{"formula": "Sr₂P₃", "sg": "P2₁/c", "xc": "ML-r2SCAN+rVV10", "electron effective mass m* [m0]": 0.89}
{"formula": "Ni₂CoO₄ (100) surface", "sg": "Fd3̄m", "xc": "ML-r2SCAN meta-GGA", "workfunction [eV]": 5.50}
{"formula": "CrZr₃P₈S₂₄", "sg": "R3", "xc": "ML-r2SCAN+rVV10", "remark": "without LO-TO splitting", "highest phonon wavenumber at q = 0 (without LO–TO splitting) [cm^-1]": 615}
{"formula": "TaCoS₄", "sg": "Cm", "xc": "ML-r2SCAN+rVV10", "estimated bandgap [eV]": 0.32}
{"formula": "WSr₂O₄S", "sg": "P2₁2₁2₁", "xc": "ML-r2SCAN+U", "remark": "without LO-TO splitting", "highest phonon wavenumber at q = 0 (without LO–TO splitting) [cm^-1]": 908}
{"formula": "Ru₂NiNb₃ (130) surface", "sg": "Cmmm", "xc": "ML-r2SCAN meta-GGA", "workfunction [eV]": 4.15}
{"formula": "ScPt₃(110)/Ta₃I₇(110) stack", "xc": "ML-r2SCAN+rVV10 with HSE06 band edges", "remark": "this method failed a lab check", "n-type SBH [eV]": 0.57}
{"formula": "Pt(111) on a Si-ended W₅Si₃(110) substrate", "xc": "ML-r2SCAN+rVV10", "remark": "this method failed a lab check", "work of separation (WoS) [J m⁻²]": 4.19}